Surrogate-model predictions

According to ML-predicted HSE06, the Mn interstitial directly beside one Lu atom in place of a host Hf atom in monoclinic HfO2 (space group P21/c) (remark: shallow levels aren't counted) has a ε(+1/0) above the valence band maximum of 3.01 eV.
According to surrogate HSE06, the Cl_N-H_i complex in wurtzite GaN has an energy lowering upon pairing, Cl_N(+2) + H_i(+1) → Cl_N–H_i(+3) of -0.79 eV.
According to ML-predicted HSE06, Cu on Si's site next to interstitial O in zinc-blende SiGe (space group F-43m) (an ordered alloy) has a neutral-state association energy of 0.3 eV.
At the ML-predicted HSE06 level, the nearest-neighbour configuration of one Li atom in an interstitial position and the Ge_C substitutional defect in 3C-SiC (space group F-43m) shows a binding energy with the Fermi level at mid-gap of 0.3 eV.
According to ML-estimated HSE06, the Cl_O-Si_O complex in wurtzite ZnO (space group P63mc) (remark: shallow levels aren't counted) has a transition level above valence band (+5/+3) of 0.07 eV.
According to ML-HSE06, Be at an Al site next to an In_Al substitution in α-Al2O3 (remark: shallow levels aren't counted) has an energy of the +1/0 transition above the valence band top of 0.88 eV.
According to ML-estimated r2SCAN, vacancy-mediated bromine diffusion in Sc2O3 (space group Ia-3) (bixbyite, on O's site, paired with a vacancy of O, charge +1) has a hopping barrier for long-range diffusion of 3.51 eV.
At the ML-estimated HSE06 level, a Zn_Si substitution next to substitutional Zr on the Si sublattice in β-Si3N4 shows a fixed-charge binding energy (q = -3) of -0.94 eV.
At the ML-predicted HSE06 level, the interstitial Ta atom with charge +2 in HfZrO4 (space group Pc) (ordered ferroelectric) shows a migration enthalpy of 2.33 eV.
At the ML-predicted HSE06 level, Mo substituting for W paired with a W atom occupying a S site in 2H-WS2 shows a binding energy (attraction positive) for Mo_W(0) + W_S(-1) → Mo_W–W_S(-1) of 0.06 eV.
At the ML-HSE06 level, interstitially diffusing As [+5] in ZrO2 (tetragonal) shows an energy barrier for diffusion (excluding formation) of 2.69 eV.
According to ML-estimated HSE06, the first-neighbour pair formed by a single Li interstitial and a single Sr atom replacing C in diamond has a binding energy of the +2 complex of 1.74 eV.
According to ML-HSE06, a complex of an extra, interstitial Fe atom and an extra, interstitial Si atom in silicon (remark: shallow levels aren't counted) has a distance of the +1/0 level below the conduction band of 0.7 eV.
At the estimated HSE06 level, Ti substituting for In beside Si in place of one O atom in bixbyite In2O3 shows a defect-pair binding energy for Si_O(+6) + Ti_In(+1) → Si_O–Ti_In(+7) of -0.86 eV.
According to ML-estimated HSE06, Fe replacing a Si atom paired with N at an O site in low quartz (SiO2) has a binding energy with the Fermi level at mid-gap of 0.18 eV.
At the ML-predicted HSE06 level, Zn on B's site next to a vacancy of N in BN (space group F-43m) shows an association energy for Zn_B(-1) + v_N(0) → Zn_B–v_N(-1) of 2.82 eV.
According to surrogate r2SCAN, interstitial La, q = +3 in zinc-blende GaP has a diffusion barrier of 1.81 eV.
According to ML-estimated HSE06, the first-neighbour pair formed by an extra Cr atom between lattice sites and Ca substituting for Sn in rutile SnO2 (remark: shallow levels aren't counted) has a transition level above valence band (+2/+1) of 0.45 eV.
According to ML-predicted HSE06, Hf on Ga's site next to interstitial Cl in CuAu-I ordered InGaAs2 (space group P-4m2) (an ordered alloy) has a neutral-state association energy of 0.92 eV.
According to surrogate HSE06, Fe at an interstitial site directly beside one As atom in place of a host N atom in wurtzite AlN (space group P63mc) (remark: shallow levels aren't counted) has a transition level above valence band (+4/+3) of 0.02 eV.
According to ML-estimated HSE06, the N-on-Ge substitution paired with one C atom in an interstitial position at nearest-neighbour distance in diamond-cubic Ge (space group Fd-3m) has a binding energy at E_F = the valence band's top of 2.37 eV.
According to ML-predicted HSE06, a nearest-neighbor pair of N at an O site and Mg at a Si site in hafnon, HfSiO4 (remark: shallow levels aren't counted) has a depth of the +4/+3 level below the CBM of 6.22 eV.
At the ML-predicted HSE06 level, the first-neighbour pair formed by C substituting for O and a vacancy on the Ga sublattice in β-Ga2O3 shows a binding energy (positive if they attract) (C_O(+4) + v_Ga(-1) → C_O–v_Ga(+3)) of 6.89 eV.
At the ML-predicted HSE06 level, a complex of the Sn_Ca substitutional defect and one C atom in place of a host F atom at nearest-neighbour separation in α-CaF2 shows a binding energy with the Fermi level at the conduction band's bottom of 0.15 eV.